Task: estimate the ML-r2SCAN with HSE06 band edges result for the point defect Ni$_\text{Zn}$ in SrZnPF (P4/nmm) (defect formation energy minimized over growth conditions) (remark: further charges may be stable).
Answer: energy of defect formation with the Fermi level at the gap centre 0.59 eV

Q: What does ML-r2SCAN with HSE06 band edges give for K on Ba's site in BaGeSi3O9 (P-6c2) (in the growth that favours it most) (remark: further charges may be stable)?
A: The energy of defect formation with the Fermi level at the gap centre is -0.08 eV.

Task: estimate the ML model of the study of a defect (r2SCAN, against HSE06's band edges) result for interstitial H in Al2Si2O7 (Fdd2) (remark: further charges may be stable).
Answer: defect formation energy E$_f$ (E$_F$ at midgap, most favorable chemical potentials) 1.39 eV

Q: What does ML-r2SCAN with HSE06 band edges give for Te on F's site in IrF3 (R-3c) (in the growth that favours it most) (remark: further charges may be stable)?
A: The energy of defect formation with the Fermi level at the gap centre is 2.09 eV.

Task: estimate the ML-r2SCAN+rVV10 with HSE06 band edges result for the point defect Ho$_\text{Mg}$ in CsMgBi (P4/nmm) (defect formation energy minimized over growth conditions) (remark: further charges may be stable).
Answer: energy of defect formation with the Fermi level at the gap centre 0.28 eV

Task: estimate the ML-r2SCAN+rVV10 with HSE06 band edges result for S on Sb's site in K2NaSb (F-43m) (in the growth that favours it most) (remark: further charges may be stable).
Answer: energy of defect formation with the Fermi level at the gap centre 0.55 eV

Q: What does ML-r2SCAN with HSE06 band edges give for the point defect Cr$_\text{Al}$ in AlCr$_7$O$_{12}$ (P3) (defect formation energy minimized over growth conditions) (remark: further charges may be stable)?
A: The energy of defect formation with the Fermi level at the gap centre is -0.01 eV.

Task: estimate the ML-r2SCAN with HSE06 band edges result for the point defect C$_\text{O}$ in MgSeO$_3$ (magnesium selenite) (Pnma) (defect formation energy minimized over growth conditions) (remark: further charges may be stable).
Answer: energy of defect formation with the Fermi level at the gap centre 6.88 eV

Task: estimate the ML model of the study of a defect (r2SCAN+rVV10, against HSE06's band edges) result for interstitial H in Sn2SBr2 (Pnma) (remark: further charges may be stable).
Answer: defect formation energy E$_f$ (E$_F$ at midgap, most favorable chemical potentials) 1.39 eV

Task: estimate the ML-r2SCAN with HSE06 band edges result for the point defect F$_\text{O}$ in Bi$_{25}$GaO$_{39}$ (P1) (defect formation energy minimized over growth conditions) (remark: further charges may be stable).
Answer: energy of defect formation with the Fermi level at the gap centre -0.34 eV

Task: estimate the ML-r2SCAN+rVV10 with HSE06 band edges result for the point defect Ca$_\text{In}$ in AgMg$_2$InTe$_4$ (I$\bar{4}$2m) (defect formation energy minimized over growth conditions) (remark: further charges may be stable).
Answer: energy of defect formation with the Fermi level at the gap centre 1.16 eV

Q: What does ML-r2SCAN with HSE06 band edges give for the point defect Sr$_\text{Rb}$ in Rb$_2$GeS$_3$ (C2/m) (defect formation energy minimized over growth conditions) (remark: further charges may be stable)?
A: The energy of defect formation with the Fermi level at the gap centre is 0.39 eV.